Estimates from a network trained on simulations for materials that may not exist (not simulated directly)

We ran ML-r2SCAN+U on Fe3CuBi4F22 in C2 and found that its electron density of states mass is 17.9 m_e.

When CuPtAsS2 in Cmc2_1 is calculated with ML-r2SCAN meta-GGA, the size of hydrostatic d is 0.67 pC/N.

We ran ML-r2SCAN+rVV10 on NaTlS3 in Cm and found that its distance to the next valence band is 0.580 eV.

We ran ML-r2SCAN+rVV10 on BaFe5 in P6/mmm and found that its states at Fermi level is 0.90 per eV per atom.